Learned estimates of DFT results for possibly hypothetical materials

crystal & space group & system & method & remark & result \\
\hline
hexagonal InMgPt & #189 & - & ML-r2SCAN & - & plasma frequency 5.3 eV \\
Cs2PdSe2 & Ibam & - & ML-r2SCAN+rVV10 & - & valence-band hole effective mass 1.5 mₑ \\
cubic AlCo$_4$W$_3$ & #229 & - & ML-r2SCAN & - & compression modulus 253 GPa \\
TlTaTe4 & P2/m & - & ML-HSE06 & - & estimated E$_{gap}$ 0.0 eV \\
melt-quenched amorphous Ta$_{0.68}$Ge$_{0.32}$O$_x$ & - & - & ML-r2SCAN & a learned potential made the glass & estimated gap with tail states 3.8 eV \\
Pm-3m TbZn(110) on Pbam Ca2SnO4(010) & - & - & ML-r2SCAN+rVV10 with HSE06 band edges & this method failed a lab check; 4f levels left out & n-SBH 0.4 eV \\
HfZrCIn & P-6m2 & - & ML-r2SCAN & - & plasma frequency 3.8 eV \\
CuZn (110)/ZnAl$_2$O$_4$ (001) interface & - & - & ML-r2SCAN+rVV10 & this method failed a lab check & ideal work of separation 0.7 J/m2 \\
PdS3 & P21/m & (201) surface & ML-r2SCAN+rVV10 & - & surface formation energy 0.3 J/m2 \\
Be (10$\bar{1}$0)/CsICl$_2$ (11$\bar{2}$0) interface & - & - & ML-r2SCAN+rVV10 & this method failed a lab check & ideal work of separation 1.0 J/m2 \\
melt-quenched amorphous Ge$_{0.39}$Zn$_{0.29}$W$_{0.21}$Sn$_{0.11}$O$_x$ & - & - & ML-r2SCAN+rVV10 & a learned potential made the glass & Young's modulus of elasticity 61 GPa \\
orthorhombic AlIn$_{15}$Nb$_6$SnTh$_9$(111) & #63 & - & ML-r2SCAN & - & work function 3.8 eV \\
amorphous Ti$_{0.9}$Ga$_{0.1}$O$_{1.95}$/4H-SiC interface & - & - & ML-r2SCAN with hybrid band edges & a learned potential made the glass; this method failed a lab check & electron tunneling barrier -0.3 eV \\
CsH (100) covered by Rb$_2$SnCl$_6$ (111) & - & - & ML-r2SCAN+rVV10 with HSE06 band edges & - & valence band offset of the film with respect to the substrate -3.2 eV \\
cubic Hg$_8$Se$_7$Te & #216 & $\mathrm{Hg_{i}}$ diffusion, ion charge: 2, path: the easiest & ML-HSE06 on a learned potential's paths & - & activation energy for migration 0.4 eV \\
cubic HfY & #223 & - & ML-r2SCAN, quasi-harmonic to first order & - & mean linear thermal expansion coefficient at room temperature from r2SCAN 8 ppm/K \\